Properties predicted by machine learning for materials that may not exist (not first-principles results).

With ML-r2SCAN meta-GGA, we obtain for K$_2$CaCr$_2$O$_8$·2H$_2$O in P-1 (remark: without LO-TO splitting) a top optical phonon of 3570 cm⁻¹.

With ML-r2SCAN meta-GGA, we obtain for C2H2O4 in Pbca (remark: without LO-TO splitting) a top optical phonon of 3326 cm⁻¹.

With ML-r2SCAN meta-GGA, we obtain for YScSi$_2$O$_7$ in C2 (remark: without LO-TO splitting) a top optical phonon of 1039 cm⁻¹.

Calculations on NaGdSe2 in R-3m with ML-r²SCAN+rVV10 (remark: without LO-TO splitting) yield a top optical phonon of 191 cm⁻¹.

Calculations on Bi2FePdO6 in Pm with ML-r²SCAN+U (remark: without LO-TO splitting) yield a top optical phonon of 622 cm⁻¹.

Calculations on zinc tetracyanonickelate(II) (ZnNi(CN)$_4$) in Cmcm with ML-r²SCAN+rVV10 (remark: without LO-TO splitting) yield a top optical phonon of 2367 cm⁻¹.

Calculations on Ag$_2$MgSiS$_4$ in Pmn2$_1$ with ML-r2SCAN meta-GGA (remark: without LO-TO splitting) yield a top optical phonon of 510 cm⁻¹.

With ML-r²SCAN+U, we obtain for Sr$_8$Cd$_2$Ru$_2$O$_{13}$ in P6$_3$/m (remark: without LO-TO splitting) a top optical phonon of 608 cm⁻¹.

Calculations on InAl4As5 in P21 with ML-r2SCAN meta-GGA (remark: without LO-TO splitting) yield a top optical phonon of 375 cm⁻¹.

Calculations on Cu$_2$CdSiSe$_4$ in I-42m with ML-r²SCANh (remark: without LO-TO splitting) yield a top optical phonon of 416 cm⁻¹.

With ML-r2SCAN meta-GGA, we obtain for Li4Cu3CrO8 in I222 (remark: without LO-TO splitting) a top optical phonon of 723 cm⁻¹.

Calculations on GaRuO4 in I-4m2 with ML-r2SCAN meta-GGA (remark: without LO-TO splitting) yield a top optical phonon of 770 cm⁻¹.

With ML-r²SCAN+U, we obtain for Sr4Ti3HfO12 in P4/m (remark: without LO-TO splitting) a top optical phonon of 843 cm⁻¹.

Calculations on ZrFeP in Pmm2 with ML-r2SCAN meta-GGA (remark: without LO-TO splitting) yield a top optical phonon of 372 cm⁻¹.

With ML-r²SCAN+U, we obtain for Cs$_3$Fe$_2$F$_9$ in P6$_3$/mmc (remark: without LO-TO splitting) a top optical phonon of 576 cm⁻¹.

Calculations on Co$_2$As$_3$Bi in P-4 with ML-r2SCAN meta-GGA (remark: without LO-TO splitting) yield a top optical phonon of 295 cm⁻¹.

Calculations on Co$_2$V$_2$N$_3$ in C2/m with ML-r2SCAN meta-GGA (remark: without LO-TO splitting) yield a top optical phonon of 704 cm⁻¹.

Calculations on Ga$_3$Si$_3$TcNi$_5$ in P2/c with ML-r2SCAN meta-GGA (remark: without LO-TO splitting) yield a top optical phonon of 412 cm⁻¹.

Calculations on K$_2$ZrTeO$_6$ in Fm-3m with ML-r2SCAN meta-GGA (remark: without LO-TO splitting) yield a top optical phonon of 819 cm⁻¹.

With ML-r2SCAN meta-GGA, we obtain for Mo$_5$Zn$_3$ in I4/mcm (remark: without LO-TO splitting) a top optical phonon of 315 cm⁻¹.

With ML-r²SCAN+U, we obtain for ZnGa$_2$CuP$_4$O$_{16}$ in P2$_1$/m (remark: without LO-TO splitting) a top optical phonon of 1197 cm⁻¹.

Calculations on Ba$_3$Lu$_2$Bi$_2$O$_{11}$ in C2 with ML-r2SCAN meta-GGA (remark: without LO-TO splitting) yield a top optical phonon of 695 cm⁻¹.

Calculations on ordered HgGa$_{0.5}$Al$_{1.5}$O$_4$ in R-3m with ML-r²SCAN+U (remark: without LO-TO splitting) yield a top optical phonon of 744 cm⁻¹.

Calculations on orthorhombic CsRuO2 in Cmcm with ML-r2SCAN meta-GGA (remark: without LO-TO splitting) yield a top optical phonon of 735 cm⁻¹.

Calculations on Tl$_4$SnI$_6$ in Pbam with ML-r²SCAN+rVV10 (remark: without LO-TO splitting) yield a top optical phonon of 125 cm⁻¹.

With ML-r2SCAN meta-GGA, we obtain for monoclinic CoMoO4F in C2/m (remark: without LO-TO splitting) a top optical phonon of 1008 cm⁻¹.

With ML-r²SCAN+U, we obtain for V$_2$Co$_2$AsAu$_2$O$_{12}$ in C2/c (remark: without LO-TO splitting) a top optical phonon of 932 cm⁻¹.

Calculations on YbNd$_3$B$_2$S$_3$O$_6$ in Cm with ML-r2SCAN meta-GGA (remark: without LO-TO splitting) yield a top optical phonon of 1369 cm⁻¹.

Calculations on ordered Ba$_{0.5}$Sr$_{0.5}$CaY$_2$S$_5$ in P-1 with ML-r2SCAN meta-GGA (remark: without LO-TO splitting) yield a top optical phonon of 321 cm⁻¹.

With ML-r2SCAN meta-GGA, we obtain for Sc$_2$B$_3$N$_5$ in P2$_1$/c (remark: without LO-TO splitting) a top optical phonon of 1452 cm⁻¹.

Calculations on Ga3AlN4 in Cm with ML-r2SCAN meta-GGA (remark: without LO-TO splitting) yield a top optical phonon of 714 cm⁻¹.

With ML-HSE06 hybrid DFT, we obtain for Cs2Ag8Al10RuGe9O40 in P-4 (remark: without LO-TO splitting) a top optical phonon of 965 cm⁻¹.